Machine-learning estimates, not calculations

With ML-predicted HSE06, we obtain for the Fe_Al–Ca_Al center in w-aluminum nitride a binding energy Eb for Ca_Al[-1] + Fe_Al[-1] ⇌ (Ca_Al–Fe_Al)[-2] (isolated defects minus complex) of -0.43 eV.

With estimated HSE06, we obtain for Se on S's site next to interstitial Cr in 2H-WS2 in P63/mmc (remark: shallow levels aren't counted) a (+1/+2) defect level above the top of the valence band of 0.62 eV.

With surrogate r²SCAN, we obtain for vanadium migration by the interstitial mechanism in ZrO2 in P42/nmc (tetragonal, charge +5) a migration barrier of 2.57 eV.

Calculations on migration of the Ta interstitial in alumina (Al2O3) in C2/m (θ-phase, q = +2) with estimated HSE06 yield a migration barrier of 1.64 eV.

With estimated HSE06, we obtain for interstitial C next to interstitial Mn in β-Si3N4 in P63/m a binding energy Eb for neutral defects (isolated defects minus complex) of 2.45 eV.

With estimated HSE06, we obtain for the V_Zn–C_S center in zinc-blende ZnS in F-43m (remark: shallow levels aren't counted) a (0/+1) defect level above the top of the valence band of 0.78 eV.

Calculations on the Ta_Zn–S_O center in wurtzite zinc oxide with surrogate HSE06 yield a binding energy Eb for Fermi level in the middle of the gap (isolated defects minus complex) of -0.15 eV.

With ML-predicted HSE06, we obtain for the V_Se–C_Se center in sphalerite zinc selenide (remark: shallow levels aren't counted) a (-2/0) defect level below the bottom of the conduction band of 0.43 eV.

With estimated HSE06, we obtain for the Sn_C–Be_C center in 4H-silicon carbide (remark: shallow levels aren't counted) a (-1/0) defect level above the top of the valence band of 1.83 eV.

Calculations on the Au_Ge–As_Si center in zinc-blende SiGe in F-43m (ordered arrangement of the alloy atoms) with ML-predicted HSE06 yield a binding energy Eb for As_Si[+1] + Au_Ge[-2] + e⁻ ⇌ (As_Si–Au_Ge)[-2] (isolated defects minus complex) of 1.19 eV.

Calculations on the Zr_Hf–B_Hf center in monoclinic hafnium oxide in P2_1/c with ML-HSE06 yield a binding energy Eb for neutral defects (isolated defects minus complex) of 0.05 eV.

Calculations on the W_Hf–C_Hf center in HZO (HfZrO4) in Pc (ordered arrangement of the alloy atoms) with surrogate HSE06 yield a binding energy Eb for C_Hf[-2] + W_Hf[-2] ⇌ (C_Hf–W_Hf)[-4] (isolated defects minus complex) of 0.74 eV.

With ML-r²SCAN, we obtain for migration of the I interstitial in germanium dioxide (GeO2) in P4_2/mnm (rutile, q = +1) a migration barrier of 0.73 eV.

Calculations on diffusion of Ta-site Zr via Ta vacancies in tantalum carbide (TaC) in Fm-3m (rock-salt) with surrogate r²SCAN yield a migration barrier of 5.07 eV.

With ML-predicted HSE06, we obtain for the N_i–S_C center in cubic diamond (carbon) a binding energy Eb for Fermi level in the middle of the gap (isolated defects minus complex) of 3.43 eV.

With surrogate HSE06, we obtain for diffusion of Al-site Ta via Al vacancies in aluminum arsenide (AlAs) in F-43m (zinc-blende, q = -4) a migration barrier of 2.22 eV.

With ML-estimated HSE06, we obtain for the K_i–H_i center in alpha-quartz silica a binding energy Eb for Fermi level at the valence band maximum (isolated defects minus complex) of -0.99 eV.

With ML-estimated HSE06, we obtain for the K_i–Ge_In center in bixbyite indium oxide in Ia-3 a binding energy Eb for Ge_In[+1] + K_i[+1] ⇌ (Ge_In–K_i)[+2] (isolated defects minus complex) of -0.14 eV.

Calculations on the Cu_i–S_N center in wurtzite gallium nitride with ML-HSE06 yield a binding energy Eb for S_N[+1] + Cu_i[+1] ⇌ (S_N–Cu_i)[+2] (isolated defects minus complex) of -0.35 eV.

Calculations on the H_i–Be_Sn center in rutile tin dioxide in P4_2/mnm with ML-predicted HSE06 yield a binding energy Eb for neutral defects (isolated defects minus complex) of 3.08 eV.

With ML-HSE06, we obtain for a vacancy of B next to interstitial Na in cubic BAs in F-43m a binding energy Eb for V_B[-3] + Na_i[+1] ⇌ (V_B–Na_i)[-2] (isolated defects minus complex) of 2.69 eV.

Calculations on migration of the Sb interstitial in germanium (Ge) in Fd-3m (diamond-cubic, q = +1) with ML-r²SCAN yield a migration barrier of 0.83 eV.

With ML-estimated HSE06, we obtain for F on O's site next to W on Y's site in cubic Y2O3 in Ia-3 a binding energy Eb for F_O[-1] + W_Y[0] ⇌ (F_O–W_Y)[-1] (isolated defects minus complex) of 1.05 eV.

With ML-predicted HSE06, we obtain for Ga on As's site next to interstitial Ni in zinc-blende GaAs in F-43m (remark: shallow levels aren't counted) a (-1/0) defect level above the top of the valence band of 0.76 eV.

Calculations on the Sn_In–C_In center in zinc-blende indium phosphide in F-43m with ML-predicted HSE06 (remark: shallow levels aren't counted) yield a (0/+2) defect level above the top of the valence band of 0.99 eV.

With ML-r²SCAN, we obtain for diffusion of O-site I via O vacancies in beryllium oxide (BeO) in P6_3mc (wurtzite, q = -1) a migration barrier of 5.55 eV.

With ML-HSE06, we obtain for C on O's site next to Mo on Ga's site in β-Ga2O3 in C2/m (remark: shallow levels aren't counted) a (+2/+3) defect level above the top of the valence band of 1.76 eV.

With ML-HSE06, we obtain for the Cu_i–S_Si center in c-silicon a binding energy Eb for S_Si[0] + Cu_i[+1] ⇌ (S_Si–Cu_i)[+1] (isolated defects minus complex) of 0.94 eV.

Calculations on the Ti_W–O_Se center in 2H-tungsten diselenide in P6_3/mmc with ML-HSE06 yield a binding energy Eb for O_Se[0] + Ti_W[-1] ⇌ (O_Se–Ti_W)[-1] (isolated defects minus complex) of 0.39 eV.

Calculations on migration of the Cd interstitial in gallium antimonide (GaSb) in F-43m (zinc-blende, q = +2) with ML-predicted HSE06 yield a migration barrier of 0.61 eV.

With ML-estimated r²SCAN, we obtain for Br migration by the interstitial mechanism in YF3 in Pnma (orthorhombic, charge +3) a migration barrier of 1.62 eV.

With ML-estimated r²SCAN, we obtain for migration of the Ga interstitial in lithium tantalate (LiTaO3) in R3c (rhombohedral, q = +3) a migration barrier of 2.03 eV.